Estimated by a model fitted to DFT

Calculations on a Sn dopant on an In site adjacent to a Fe dopant on an In site in bixbyite diindium trioxide with ML-estimated HSE yield an Eb ((Fe_In-Sn_In)^{×} formed from Fe_In′ + Sn_In^{•}, energy cost of separating the pair) of 0.36 eV. With ML-HSE, we obtain for Li at an interstitial site adjacent to a Ge dopant on a Cd site in CdTe (cadmium(II) telluride) an Eb (neutral defects, energy cost of separating the pair) of 0.24 eV. Calculations on a N dopant on an O site adjacent to a Lu dopant on a Ge site in rutile germanium(IV) oxide (space group P42/mnm) with ML-estimated HSE yield an Eb (n-type limit, EF = Ec, energy cost of separating the pair) of -0.91 eV. With ML-estimated HSE, we obtain for Be on Al's site next to F on O's site in alpha-Al2O3 (space group R-3c) an Eb ((Be_Al-F_O)^{••} formed from Be_Al^{•} + F_O^{•}, energy cost of separating the pair) of 0.06 eV. Calculations on a Lu dopant on a Hf site adjacent to a Hf-on-O antisite defect in HfO2 (hafnium(IV) oxide) (space group Pca21) with ML-estimated HSE yield an Eb ((Hf_O-Lu_Hf)^{•••} formed from Hf_O^{••••} + Lu_Hf′, energy cost of separating the pair) of 1.1 eV. Calculations on the O vacancy adjacent to a Re dopant on a Ti site in rutile titanium(IV) oxide with ML-estimated HSE yield an Eb (Fermi level at the host's own trapped hole's level, energy cost of separating the pair) of -0.03 eV. With surrogate HSE, we obtain for the Be vacancy adjacent to a Hf dopant on a Be site in wurtzite beryllium monoxide an Eb ((Hf_Be-V_Be)′′ formed from Hf_Be^{×} + V_Be′′, energy cost of separating the pair) of 0.9 eV. Calculations on W on Ga's site next to interstitial N in zinc-blende GaAs (space group F-43m) with surrogate HSE yield an Eb (p-type limit, EF = Ev, energy cost of separating the pair) of 0.65 eV. Calculations on a Sc dopant on a Ga site adjacent to a F dopant on an O site in beta-gallium sesquioxide with ML-estimated HSE yield an Eb (neutral defects, energy cost of separating the pair) of 0.08 eV. With surrogate HSE, we obtain for Mn on Al's site next to S on N's site in wurtzite AlN (space group P63mc) an Eb (neutral defects, energy cost of separating the pair) of 4.03 eV. With ML-HSE, we obtain for a W dopant on a Zr site adjacent to a Ti dopant on a Zr site in baddeleyite (zirconium(IV) oxide) an Eb ((Ti_Zr-W_Zr)^{•} formed from Ti_Zr^{×} + W_Zr^{•}, energy cost of separating the pair) of 0.14 eV. Calculations on B on Si's site next to F on Si's site in zinc-blende SiGe (space group F-43m) (an ordered alloy) with ML-predicted HSE yield an Eb ((B_Si-F_Si)^{×} formed from B_Si′ + F_Si^{•}, energy cost of separating the pair) of 0.45 eV. Calculations on Cu at an interstitial site adjacent to an As dopant on a S site in 2H-tungsten(IV) sulfide with ML-estimated HSE yield an Eb ((As_S-Cu_i)^{×} formed from As_S′ + Cu_i^{•}, energy cost of separating the pair) of 0.8 eV. With estimated HSE, we obtain for Y on Hf's site next to interstitial N in HfZrO4 (space group Pc) (an ordered alloy) an Eb (Fermi level at the host's own trapped hole's level, energy cost of separating the pair) of -0.19 eV. Calculations on a Sn dopant on a Si site adjacent to a C dopant on a N site in beta-trisilicon tetranitride (space group P63/m) with ML-HSE yield an Eb ((C_N-Sn_Si)^{•} formed from C_N^{•} + Sn_Si^{×}, energy cost of separating the pair) of 0.32 eV. Calculations on Bi on C's site next to interstitial H in C (space group Fd-3m) with surrogate HSE yield an Eb (neutral defects, energy cost of separating the pair) of 2.04 eV. With ML-predicted HSE, we obtain for a Mo dopant on a Ga site adjacent to a F dopant on a N site in GaN (gallium mononitride) an Eb (neutral defects, energy cost of separating the pair) of 0.95 eV. With ML-estimated HSE, we obtain for a F dopant on an O site adjacent to a Cu dopant on a Si site in low quartz (silicon(IV) oxide) an Eb ((Cu_Si-F_O)′ formed from Cu_Si′′ + F_O^{•}, energy cost of separating the pair) of 4.13 eV. With surrogate HSE, we obtain for H at an interstitial site adjacent to a Ca dopant on a Si site in sinoite (disilicon dinitride oxide) an Eb (p-type limit, EF = Ev, energy cost of separating the pair) of 0.91 eV. With ML-predicted HSE, we obtain for the Se vacancy adjacent to a Ge dopant on a W site in 2H-tungsten(IV) selenide an Eb (EF = Ev + Eg/2, energy cost of separating the pair) of 0.62 eV. Calculations on a Sn dopant on a Zn site adjacent to a S dopant on an O site in ZnO (zinc monoxide) with ML-predicted HSE yield an Eb ((S_O-Sn_Zn)^{••} formed from S_O^{×} + Sn_Zn^{••}, energy cost of separating the pair) of -0.03 eV. Calculations on F at an interstitial site adjacent to a substitutional B dopant in Ge (germanium) with estimated HSE yield an Eb ((B_Ge-F_i)′′ formed from B_Ge′ + F_i′, energy cost of separating the pair) of -0.2 eV. With ML-predicted HSE, we obtain for a Li dopant on a Ga site adjacent to a C dopant on a Ga site in CuAu-type In0.5Ga0.5As (ordered alloy) an Eb (EF = Ev + Eg/2, energy cost of separating the pair) of 0.78 eV. With estimated HSE, we obtain for In on Ga's site next to Mg on Ga's site in zinc-blende GaP (space group F-43m) an Eb (neutral defects, energy cost of separating the pair) of 0 eV. Calculations on a Fe dopant on a Si site adjacent to a Co dopant on a C site in 4H-carborundum with ML-HSE yield an Eb (p-type limit, EF = Ev, energy cost of separating the pair) of 1.17 eV. Calculations on Mn on Hf's site next to interstitial Na in HfSiO4 (space group I41/amd) with surrogate HSE yield an Eb ((Mn_Hf-Na_i)^{×} formed from Mn_Hf′ + Na_i^{•}, energy cost of separating the pair) of 1.06 eV. With ML-estimated HSE, we obtain for a Mg dopant on a Zn site adjacent to a Li dopant on a Zn site in ZnSe (zinc monoselenide) an Eb (neutral defects, energy cost of separating the pair) of 0.04 eV. Calculations on Cd on In's site next to interstitial Fe in zinc-blende InP (space group F-43m) with ML-estimated HSE yield an Eb ((Cd_In-Fe_i)^{•} formed from Cd_In′ + Fe_i^{••}, energy cost of separating the pair) of 0.89 eV. With estimated HSE, we obtain for N at an interstitial site adjacent to a Mn dopant on an In site in InGaZnO4 (indium gallium zinc oxide) (space group P2/m) (ordered alloy) an Eb ((Mn_In-N_i)′ formed from Mn_In^{×} + N_i′, energy cost of separating the pair) of 0.47 eV. Calculations on Fe at an interstitial site adjacent to a Re dopant on a Mo site in 2H-moly disulfide (space group P63/mmc) with estimated HSE yield an Eb ((Re_Mo-Fe_i)^{•} formed from Re_Mo^{×} + Fe_i^{•}, energy cost of separating the pair) of 0.29 eV. With ML-estimated HSE, we obtain for a substitutional B dopant adjacent to a substitutional Ag dopant in Si (elemental silicon) an Eb ((Ag_Si-B_Si)^{•} formed from Ag_Si^{•} + B_Si′ + h⁺, energy cost of separating the pair) of 0.73 eV. Calculations on a Sr dopant on a La site adjacent to a Nb dopant on a La site in rhombohedral lanthanum aluminium oxide (space group R-3c) with ML-estimated HSE yield an Eb ((Nb_La-Sr_La)^{×} formed from Nb_La^{•} + Sr_La′, energy cost of separating the pair) of 0.23 eV.